Estimates, from a fitted model

Columns: ML-estimated Knoop hardness [GPa]; ML-estimated bulk modulus B [gigapascals]; ML-estimated mean atomic volume [Å³]; ML-estimated enthalpy of formation [eV/atom]; ML-estimated room-temperature thermal conductivity [W/(m K)]
TaGa₂ = 5.4 130 17.0 -0.21 14
Ca₀.₉₃₁Mg₁.₈₁₁Pd₀.₂₅Al₀.₀₀₈ = 2.3 35.3 27 -0.23 41
Co6Ni7 = 1.2 190 10.9 -0.03 160
hexagonal TiMoC₂ (P6̄m2) = 23 299 10.2 -0.60 41
Ga₃Pt = 4.5 116 16.8 -0.47 15
EuAlCuS3 = 2.6 53 21 -1.52 1.4
LuSn₃ = 1.0 60 25 -0.46 28
Hf₀.₉₆Zr₀.₀₄NbTaTiVC₅ = 30 265 11.0 -0.80 15
LuGeCu = 4.3 101 17.7 -0.64 9
CuCdBi₂ = 1.2 49.9 25 0.01 19
CuAsO = 3.8 64 15.5 -0.64 2.8
Au₀.₉₈Te₀.₀₂NiSn₂ = 2.9 102 19.4 -0.24 45
CrCuFeCoNi = 1.9 149 11.7 -0.01 22
Rb₃Ta₂AsSe₁₁ = 1.2 18.2 29 -0.80 0.61
SrFe2Si2 = 6.8 80 17.3 -0.37 4.7
AlSAu = 3.1 54 19.9 -0.64 3.5